According to ML-r²SCAN, LaSc3Be9Al3Ag (space group C2) has a predicted E_g of 0.00 eV.

At the ML-r²SCAN level, Hf6PtAlSb (space group P-6) shows a predicted E_g of 0.00 eV.